1. PtNiTeO6 (P-31c): ML-DFT (r2SCAN) lattice contribution to the static dielectric constant 4.8
2. InMg2AgS4 (I-42m): ML-r2SCAN+rVV10 and r2SCAN largest squared electromechanical coupling factor for thickness-shear vibration 4.9 %
3. ordered Zr0.25Ti0.75Ge (Pmmn): ML-DFT (r2SCAN) volume per atom 16.7 Å³/atom
4. Rb2CsP (Fm-3m): ML-r2SCAN+rVV10 shifted to the HSE06 gap direct absorption edge (α = 1 μm⁻¹) 1.67 eV
5. SrRbI3 (P6_3/mmc): ML-r2SCAN+rVV10 and r2SCAN frequency ω of the strongest infrared-active mode 129 cm-1
6. Y2BO4 (Imma): ML-hybrid DFT (HSE06) electronic polarisability 10.5 Å³ per formula unit
7. Fe2Au3Mg3 (P6_3/mcm): ML-DFT (r2SCAN) longitudinal elastic wave velocity (vl) 3.95 km/s
8. CdSe(10-10)–La3S4 interface: ML-r2SCAN with HSE06 band edges (remark: this method failed a lab check) hole injection barrier 1.74 eV
9. Tc2CrMn (Fm-3m): ML-DFT (r2SCAN) volume per atom 13.4 Å³/atom
10. La3ZnAl2 (P-3m1): ML-DFT (r2SCAN) lateral contraction ratio ν 0.263
11. FeCdBiSrO6 (Pc): ML-r2SCAN+U shifted to the HSE06 gap direct absorption edge (α = 1 μm⁻¹) 2.15 eV
12. SnAlAsO4 (R3m), V(O): ML-r2SCAN, against HSE06's band edges deepest defect level measured from the nearest band edge 1.52 eV